Estimated by a model fitted to DFT

{"compound": "monoclinic HfO2", "system": "Sr-Mn pair (Sr_Hf–Mn_i)", "method": "ML-predicted HSE06", "remark": "shallow levels aren't counted", "trap level E_t − E_v (+1/0) [eV]": 2.51}
{"compound": "4H-SiC", "system": "Ni-Zr pair (Ni_Si–Zr_Si)", "method": "ML-predicted HSE06", "remark": "shallow levels aren't counted", "trap level E_t − E_v (0/-1) [eV]": 1.06}
{"compound": "GaN", "space_group": "P63mc", "system": "F hopping between interstitial positions, wurtzite, singly positive", "method": "ML-r²SCAN", "migration barrier [eV]": 1.73}
{"compound": "Al2O3", "space_group": "R-3c", "system": "C hopping between interstitial positions, corundum, doubly positive", "method": "estimated r²SCAN", "migration barrier [eV]": 3.08}
{"compound": "ZrO2", "space_group": "P21/c", "system": "Fe hopping between interstitial positions, monoclinic, doubly positive", "method": "surrogate r²SCAN", "migration barrier [eV]": 3.26}
{"compound": "ordered Hf0.5Zr0.5O2", "space_group": "Pc", "system": "Ca-P pair (Ca_Zr–P_Hf), atomically ordered alloy", "method": "ML-predicted HSE06", "E_b for Fermi level at the host's own trapped hole's level (positive if bound) [eV]": 0.99}